Formula	Theory	Remark	Formation energy [eV/atom]
SiO2–HfO2 glass (62 mol% SiO2, 38 mol% HfO2)	ML-r2SCAN+rVV10	a learned potential made the glass	-3.21